Learned estimates of DFT results:

Hf5Ge3 on N-terminated diamond(110)
functional: ML-r2SCAN with HSE06 band edges
remark: this method failed a lab check
electron barrier height: 2.64 eV

VB on top of Si(100)
functional: ML-r2SCAN with HSE06 band edges
remark: this method failed a lab check
electron barrier height: 0.51 eV

LaH2 on top of GaSb(110)
functional: ML-r2SCAN with HSE06 band edges
remark: this method failed a lab check
electron barrier height: 0.21 eV

TaPt3 on top of Si(111), with Mg segregation
functional: ML-r2SCAN with HSE06 band edges
remark: this method failed a lab check
electron barrier height: 0.63 eV